Machine-learning estimates, not calculations

cubic YN(100) with a β′-TaRu(110) overlayer
functional: ML-r2SCAN+rVV10
remark: this method failed a lab check: work of separation
work of separation W_sep: 2.9 J m-2

Pnma PdSi(011) on Fm-3m K2S(110)
functional: ML-r2SCAN+rVV10
remark: this method failed a lab check: work of separation
work of separation W_sep: 1 J m-2

cubic La(111) with a hexagonal WN(10-10) overlayer
functional: ML-r2SCAN+rVV10
work of separation W_sep: 3 J m-2

palmierite-type Ba3P2O8(0001) with an orthorhombic Si2N2O(100) overlayer
functional: ML-r2SCAN+rVV10
work of separation W_sep: 0.8 J m-2

I41/a CaMoO4(112) on P63/mmc TlInS2(0001)
functional: ML-r2SCAN+rVV10
work of separation W_sep: 0.3 J m-2

cubic LiZn(100) with a bcc W(110) overlayer
functional: ML-r2SCAN+rVV10
work of separation W_sep: 2.9 J m-2

cubic PtAl(100) with a cubic RhSi(110) overlayer
functional: ML-r2SCAN+rVV10
work of separation W_sep: 2.7 J m-2

cubic Ag2O(100) with a cubic FeSi(100) overlayer
functional: ML-r2SCAN+rVV10
work of separation W_sep: 3.1 J m-2